Predictions of a model fitted to DFT for materials that may not exist (not simulated directly):

We ran ML-r²SCAN on LiY₃TaMnGa₄ in P4̄m2, no. 115 and found that its reflectance (650 nm) is 51.1 %.
We ran ML-r²SCAN on Ce2Ga in C2/m and found that its reflectance (650 nm) is 61.5 %.
We ran ML-r²SCAN on Hf₂Zr₂Mn₈SiSe₂ in Imm2, no. 44 and found that its reflectance (650 nm) is 53.6 %.
When Y₂ZnIn₃Sn₄ in P4̄m2, no. 115 is calculated with ML-r²SCAN, the reflectance (650 nm) is 69.2 %.
We ran ML-r²SCAN on Ba₁₅La₄₅Ga₁₆Co₄ in P4/mmm, no. 123 and found that its reflectance (650 nm) is 59.2 %.
We ran ML-r²SCAN on LaCo2Cu2 in C2/m and found that its reflectance (650 nm) is 57.1 %.
When Ca₃RuCu₂ in P1̄, no. 2 is calculated with ML-r²SCAN, the reflectance (650 nm) is 54.5 %.
When Mn₂MoAl in Fm3̄m, no. 225 is calculated with ML-r²SCAN, the reflectance (650 nm) is 48.5 %.